Os (0001)/ML SnSe contact by ML-r2SCAN+rVV10 => unrelaxed W_sep 2.51 J/m²
Ag (111)/ML InSe contact by ML-r2SCAN+rVV10 => unrelaxed W_sep 0.59 J/m²
Ir (110)/ML WS2 contact by ML-r2SCAN+rVV10 => unrelaxed W_sep 1.76 J/m²
VS2/ML MoSe2 contact by ML-r2SCAN+rVV10 => unrelaxed W_sep 0.35 J/m²